Machine-learning estimates, not calculations

2H-MoS2 in P63/mmc, nearest-neighbour pair of Be at a site normally held by Mo and a single Hf atom replacing Mo by ML-HSE06 → binding energy associated with Be_Mo(-2) + Hf_Mo(-1) → Be_Mo–Hf_Mo(-3) -0.18 eV